Hf<sub>4</sub>InN<sub>2</sub>Te (space group P-6m2, #187) was studied in ML-DFT-r2SCAN, where its ħω_p,min equals 2.40 eV.

Within ML-DFT-r2SCAN, Mn<sub>7</sub>Ta<sub>5</sub>Y (space group P1, #1) is found to have a ħω_p,min of 1.15 eV.